| compound | space group | case | functional | remark | result |
|---|---|---|---|---|---|
| 2L-MnCuTe | - | - | ML-r²SCAN+rVV10 | this method failed a lab check | work of separation 0.365 J/m² |
| AlAs/GaAs0.625P0.375 on GaP(001) | - | - | ML-HSE06 + SOC | this method failed a lab check | electron barrier from the first layer into the second 0.53 eV |
| melt-quenched amorphous Al56Ti25B19 | - | - | ML-r²SCAN | a learned potential made the glass | formation energy -0.20 eV/atom |
| tetragonal Au2La2Y | P4/mbm | - | ML-r²SCAN | - | shear modulus 14.9 GPa |
| Y2BiO2 | I4/mmm | O migration by the vacancy mechanism, path: the easiest | ML-r²SCAN on a learned potential's paths | - | migration barrier 0.95 eV |
| TiAl3 on 4H-SiC(000-1) | - | - | ML-r²SCAN with HSE06 band edges | this method failed a lab check | electron barrier 2.23 eV |
| Na3Hf2F14 | P-1 | (010) surface, from the bulk band edges | ML-r²SCAN | - | ionization potential 9.12 eV |
| trigonal Mo5Si2 | P-3m1 | - | ML-r²SCAN | - | bulk modulus 255 GPa |
| monoclinic C4H4Cl6Ga2N2 | P2_1/c | - | ML-HSE06 | - | estimated band gap 4.44 eV |
| hexagonal close-packed molybdenum | - | dilute Fe impurity | ML-r²SCAN | - | heat of solution from its element 0.61 eV |
| a-SiO2/a-HfO2 interface with Tb–Y oxide interlayer (cation ratio 75:25) | - | - | ML-r²SCAN | a learned potential made the glass; this method failed a lab check; the HfO2 is largely crystalline | threshold shift -0.409 V |
| tetragonal HgCo(SCN)4 (mercury cobalt thiocyanate) | I-4 | - | ML-r²SCAN | - | mean electron mass 7.1 electron masses |
| cubic AuEu3O | Pm-3m | - | ML-r²SCAN+rVV10 | - | bulk modulus 57 GPa |
| tetragonal In4S5 | P4/nmm | - | ML-r²SCAN+rVV10 | - | plasma frequency 2.78 eV |
| rhombohedral MoO6P18Zr15 | R3 | neutral phosphorus vacancy (VP), μ_P at the P-rich limit | ML-r²SCAN | - | defect formation energy 0.96 eV |
| cubic Ag3NbSe4 | P-43m | silver vacancy (VAg) | ML-r²SCAN+rVV10 with HSE06 band edges | further charges may be stable | transition level above valence band (0/-1) 0.19 eV |
| glassy Si0.39Al0.36Ti0.25O1.369N0.301 | - | - | ML-HSE06 | a learned potential made the glass | estimated gap with tail states 3.38 eV |
| monoclinic Cu3Ga4O18Sc7 | C2/m | - | ML-r²SCAN, without spin-orbit coupling, over all directions | - | mean electron mass 0.68 electron masses |
| Zr on O-terminated diamond(111) | - | - | ML-r²SCAN | - | interface energy -6.70 J/m² |
| monoclinic GeNiO5Si | C2/c | - | ML-r²SCAN | - | mean electron mass 1.91 electron masses |
| amorphous Hf50La46Y4 oxide | - | - | ML-r²SCAN | a learned potential made the glass | static dielectric constant 22.1 |
| Mg3Cd10HgTe16Se6 | R3m | temperature: 300 | ML-r²SCAN+rVV10 | - | mean lattice thermal conductivity with one isotope of each element at 300 K by the Boltzmann equation in r2SCAN 0.86 W/(m K) |
| amorphous Al2O3–crystalline Tc3HfN4 interface, interfacial oxygen 2 nm⁻² | - | - | ML-r²SCAN | a learned potential made the glass | unrelaxed work of separation 2.81 J/m² |
| Y2SnBe5 | P21/m | - | ML-r²SCAN | - | plasma frequency 3.15 eV |